These calculated values have been blurred a little, so none is exact

approximate HSE06 predicts that Sn occupying one Ga site immediately neighbouring C on the Ga sublattice in wurtzite GaN has a binding energy (attraction positive) for C_Ga(+1) + Sn_Ga(+1) + 2 e⁻ → C_Ga–Sn_Ga(0) of 1.48 eV. approximate HSE06 predicts that the +3 state of the interstitial Al atom in ZnSe (zinc-blende) (remark: In r2SCAN a form with the displaced host atom further from the guest, or the host further rearranged, lies up to 0.2 eV below the lowest compact form) has a hopping barrier for long-range diffusion (in all three dimensions) of 1.95 eV. approximate r2SCAN gives Cl_S + V_S complex carrying total charge +1 in ZnS in F-43m (zinc-blende) a migration enthalpy (in all three dimensions) of 2.79 eV. approximate HSE06 gives Al at a Hf site paired with a Ga atom occupying a Hf site in HfZrO4 in Pc (an ordered alloy) a complex binding energy with E_F at mid-gap of 0.17 eV.